Estimated by a model fitted to DFT

trigonal Ta₂C(101̄0) on fluorite-type PtIn₂(111) | surrogate r²SCAN+rVV10 | ideal work of separation (W_sep) 2.98 J/m2
C2/m Pt3Si(11-1) on P4/nmm SrHCl(001) | surrogate r²SCAN+rVV10 (remark: this method failed a lab check: work of separation) | ideal work of separation (W_sep) 0.55 J/m2
tetragonal WO₃(001) on orthorhombic CoAsS(010) | surrogate r²SCAN+rVV10 | ideal work of separation (W_sep) 0.89 J/m2
Fm-3m Au(110) on I41/amd CaCrO4(100) | surrogate r²SCAN+rVV10 (remark: this method failed a lab check: work of separation) | ideal work of separation (W_sep) 0.65 J/m2
tetragonal Mo₂N(001) on cubic YSb(100) | surrogate r²SCAN+rVV10 | ideal work of separation (W_sep) 2.89 J/m2
t-HfO₂(101) on trigonal Mg₃Nb₆O₁₁(0001) | surrogate r²SCAN+rVV10 | ideal work of separation (W_sep) 1.52 J/m2
rhombohedral KDyS₂(101̄4) on spinel ZnCr₂O₄(100) | surrogate r²SCAN+rVV10 | ideal work of separation (W_sep) 1.4 J/m2
B32 LiGa(111) on hexagonal MoC(101̄1) | surrogate r²SCAN+rVV10 | ideal work of separation (W_sep) 2.27 J/m2
hexagonal NbSe₂(0001) on tetragonal Cr₅B₃(101) | surrogate r²SCAN+rVV10 | ideal work of separation (W_sep) 2.06 J/m2
rhombohedral CaPtF₆(011̄2) on cubic ZnGa₂O₄(111) | surrogate r²SCAN+rVV10 | ideal work of separation (W_sep) 0.93 J/m2
cubic SrHg(100) on cubic Ir(110) | surrogate r²SCAN+rVV10 | ideal work of separation (W_sep) 3.31 J/m2
cubic AgSbF₆(110) on monoclinic Bi₂Se₃O₁₀(110) | surrogate r²SCAN+rVV10 | ideal work of separation (W_sep) 0.4 J/m2
CrB-type TaB(111) on hexagonal La₁₀Si₈O₃(101̄0) | surrogate r²SCAN+rVV10 | ideal work of separation (W_sep) 2.66 J/m2
cubic SiC₂N₄(100) on rhombohedral MoS₂(0001) | surrogate r²SCAN+rVV10 | ideal work of separation (W_sep) 0.25 J/m2
body-centered cubic Na(111) on tetragonal WSi₂(110) | surrogate r²SCAN+rVV10 | ideal work of separation (W_sep) 1.34 J/m2
P4/mmm K2PdCl4(100) on P63/mmc LaSeF(0001) | surrogate r²SCAN+rVV10 | ideal work of separation (W_sep) 0.83 J/m2
monoclinic Sr₂Ru₃O₁₀(101̄) on orthorhombic GeSe(001) | surrogate r²SCAN+rVV10 (remark: this method failed a lab check: work of separation) | ideal work of separation (W_sep) 1.05 J/m2
cubic PrB₆(111) on TaN(101̄0) [P6̄2m] | surrogate r²SCAN+rVV10 | ideal work of separation (W_sep) 3.33 J/m2
body-centered cubic Nb(110) on orthorhombic YCuS₂(101) | surrogate r²SCAN+rVV10 (remark: this method failed a lab check: work of separation) | ideal work of separation (W_sep) 2.23 J/m2
orthorhombic SiS₂(110) on tetragonal Sr₃Ti₂O₇(001) | surrogate r²SCAN+rVV10 | ideal work of separation (W_sep) 0.25 J/m2
cubic YSb(100) on body-centered cubic Nb(110) | surrogate r²SCAN+rVV10 | ideal work of separation (W_sep) 2.21 J/m2
tetragonal Ti₂N(110) on trigonal Hf₂N₂S(0001) | surrogate r²SCAN+rVV10 (remark: this method failed a lab check: work of separation) | ideal work of separation (W_sep) 3 J/m2
cubic ScS(100) on trigonal Ag₂F(101̄0) | surrogate r²SCAN+rVV10 | ideal work of separation (W_sep) 1.95 J/m2
rhombohedral Y₂C(0001) on rhombohedral LaAlO₃(011̄2) | surrogate r²SCAN+rVV10 (remark: this method failed a lab check: work of separation) | ideal work of separation (W_sep) 1.3 J/m2